Surrogate-model predictions

[ML-predicted r²SCAN] zinc-blende InP (F-43m), vanadium diffusing interstitially, q=+3: migration barrier = 1.44 eV
[ML-predicted r2SCAN] NiSi, substitutional Sr on the Si sublattice diffusing with a Si vacancy, orthorhombic: long-range migration barrier = 2.16 eV
[surrogate HSE06] Hf0.5Zr0.5O2 in hafnia's polar orthorhombic form, with Hf and Zr in alternate (001) planes, N substituting for O next to a Li_i interstitial: binding energy with pair and constituents neutral = 3.75 eV
[ML-predicted HSE06] 2H-MoS2 (P63/mmc), nearest-neighbor pair of a missing S atom and a Si atom occupying a Mo site (remark: shallow levels aren't counted): energy of the -1/-2 transition above the valence band top = 1 eV
[ML-HSE06] α-Al2O3, Ca_Al-Nb_Al complex (remark: shallow levels aren't counted): 0/-1 level, VBM-referenced = 5.5 eV
[surrogate HSE06] anatase TiO2, As_i with charge +3: activation energy for migration = 1.49 eV
[surrogate HSE06] zinc-blende AlAs (F-43m), H_i interstitial beside F replacing an As atom: stabilization energy of the pair in F_As(+2) + H_i(+1) → F_As–H_i(+3) = 0.18 eV
[surrogate HSE06] wurtzite AlN (P63mc), nearest-neighbor pair of an extra, interstitial Al atom and a Sb atom occupying an Al site: energy released by the reaction Sb_Al(+2) + Al_i(+3) → Sb_Al–Al_i(+5) = -2.96 eV
[ML-HSE06] diamond, substitutional Si on the C sublattice beside a N atom occupying a C site (remark: shallow levels aren't counted): (+1/0) level measured from the valence band maximum = 3.58 eV
[ML-estimated HSE06] rock-salt MgO, first-neighbour pair formed by the V_O defect and an interstitial Fe atom: binding energy when E_F lies at the conduction band's bottom = 0.94 eV
[surrogate HSE06] bulk hexagonal BN, Cl on N's site next to W on B's site: binding energy with the Fermi level at the valence band's top = -2.85 eV
[ML-r2SCAN] Y2O3, Mn interstitial in charge state 0, bixbyite: migration barrier = 0.93 eV
[ML-predicted HSE06] rutile SnO2, extra, interstitial Li atom beside Ga in place of one Sn atom (remark: shallow levels aren't counted): +1/0 level relative to the VBM = 0.3 eV
[ML-predicted HSE06] monoclinic Ga2O3, N at a site normally held by O next to Te at a site normally held by O: charge-conserving binding energy for N_O(0) + Te_O(+2) → N_O–Te_O(+2) = 1.24 eV
[ML-HSE06] alpha-SnO (P4/nmm), Mg-on-Sn substitution immediately neighbouring P substituting for Sn (remark: shallow levels aren't counted): (+1/-1) level measured from the valence band maximum = 0.3 eV
[ML-predicted HSE06] bixbyite In2O3, C_O substitutional defect as a nearest neighbour of Li on the In sublattice (remark: shallow levels aren't counted): +4/+2 transition level relative to the CBM (downward) = 0.73 eV
[surrogate HSE06] beta-Si3N4 (P63/m), Hf on Si's site next to interstitial Na (remark: shallow levels aren't counted): ε(0/-1) above the valence band maximum = 4.28 eV
[surrogate HSE06] rhombohedral LaAlO3 (R-3c), In on La's site next to interstitial Li (remark: shallow levels aren't counted): +2/+1 thermodynamic level (from VBM) = 0.1 eV
[ML-estimated HSE06] 3C-SiC, B on Si's site next to Hf on Si's site (remark: shallow levels aren't counted): transition level for 0/-1 relative to the VBM = 0.52 eV
[ML-HSE06] monoclinic ZrO2, Ga_Zr-Mn_i complex (remark: shallow levels aren't counted): thermodynamic -1/-2 level above the valence band = 4.73 eV
[ML-predicted HSE06] ZrSiO4 (I41/amd), Al on the Si sublattice next to substitutional Sr on the Zr site (remark: shallow levels aren't counted): 0/-1 thermodynamic level below the CBM = 5.71 eV
[estimated HSE06] diamond-cubic Ge, Mn interstitial beside Ga at a Ge site: equilibrium binding energy at the conduction band's bottom = 0.38 eV
[ML-estimated HSE06] monoclinic HfO2, Mn interstitial and N on the O sublattice side by side (remark: shallow levels aren't counted): ε(+2/+1) − E_V = 2.57 eV
[ML-estimated HSE06] HfSiO4 (I41/amd), nearest-neighbour configuration of the Mn interstitial and an interstitial K atom: binding energy (positive if they attract) (Fermi level at the conduction band's bottom) = -0.03 eV
[ML-estimated HSE06] α-quartz SiO2 (P3221), Se atom occupying an O site paired with Zr replacing a Si atom: binding energy of the neutral pair = 0.14 eV
[ML-estimated HSE06] zinc-blende SiGe, one Mg atom in place of a host Si atom directly beside N at an interstitial site, an ordered alloy (remark: shallow levels aren't counted): ε(0/-1) − E_V = 0.18 eV
[surrogate HSE06] silicon, Sr-on-Si substitution and an interstitial Co atom on neighbouring sites (remark: shallow levels aren't counted): location of ε(0/-1) above the valence band edge = 0.78 eV
[estimated HSE06] In0.5Ga0.5As, with In and Ga in alternate (001) planes (the real alloy is mostly random), complex of a Li atom occupying a Ga site and a N atom at an interstitial site (remark: shallow levels aren't counted): position of the +1/0 level above the VBM = 0.03 eV
[ML-predicted HSE06] bixbyite Sc2O3, interstitial Pd atom carrying total charge +3: migration barrier = 1.84 eV
[ML-predicted HSE06] zinc-blende GaP, complex of Fe substituting for Ga and Ge replacing a Ga atom (remark: shallow levels aren't counted): E(+1/0) − E_VBM = 0.48 eV
[surrogate HSE06] antiferrodistortive SrTiO3, first-neighbour pair formed by a single N atom replacing O and Lu substituting for Sr (remark: shallow levels aren't counted): energy of the +3/0 transition above the valence band top = 1.59 eV
[ML-estimated r2SCAN] CdTe, substitutional W on the Cd sublattice diffusing with a Cd vacancy in charge state +2, zinc-blende: long-range migration barrier = 1.97 eV